Task: estimate the ML-HSE06 with spin-orbit coupling result for Tl₃Ba₂NpS₆ (space group #12).
Answer: predicted electronic band gap 1.22 eV

Q: What does ML-r2SCAN give for a La₃Sn₇/Si(100) stack, with B segregated at the interface?
A: The interface energy E_int is 0.70 J m-2.

Q: What does ML-r2SCAN give for Hf₆Al₇As₉N₁₃ (space group #10)?
A: The B_0 is 122 GPa.

Task: estimate the ML model of a learned potential result for aluminum silicon magnesium oxide glass (Si/(Al+Si+Mg) = 0.24, Mg/(Al+Si+Mg) = 0.14).
Answer: ρ_mass 2.72 g/cm³

Q: What does ML-r2SCAN+rVV10 give for Nb(110) on OsB2(110) (ruthenium diboride structure) (remark: this method failed a lab check)?
A: The separation work is 4.98 J m-2.

Task: estimate the ML-HSE06 + spin-orbit coupling result for a GaAsSb (Sb content 50%)/MgS₀.₈₁₂₅Se₀.₁₂₅Te₀.₀₆₂₅ heterostructure, coherently strained to (001)-oriented GaAs (remark: this method failed a lab check).
Answer: conduction-band edge of MgS₀.₈₁₂₅Se₀.₁₂₅Te₀.₀₆₂₅ above that of GaAs₀.₅Sb₀.₅ 0.27 eV

Q: What does ML-r2SCAN give for a dilute Ba solute in Ta (space group Im-3m)?
A: The enthalpy of solution from the pure element is 5.01 eV.

Task: estimate the ML-r2SCAN+U+rVV10 result for NiCa₅O₁₂ (space group #2).
Answer: electron effective mass m* 3.7 m₀

Task: estimate the ML-r2SCAN+rVV10 result for RbAlAu2S2 (space group Amm2).
Answer: formation energy from the elements -0.82 eV atom⁻¹

Q: What does ML-HSE06 give for S-Si-Ga glass (14 at.% Si and 13 at.% Ga, balance S) (remark: a learned potential made the glass)?
A: The predicted E_gap (excl. tail states) is 2.85 eV.

Task: estimate the ML-r2SCAN result for Y2Ce3GaGe4 (space group P-4m2).
Answer: modulus of rigidity (G) 39.0 GPa

Q: What does ML-r2SCAN+rVV10 give for the (001) surface of K4SbAs3 (space group Cc) (from the bulk band edges)?
A: The valence band maximum below the vacuum level is 2.56 eV.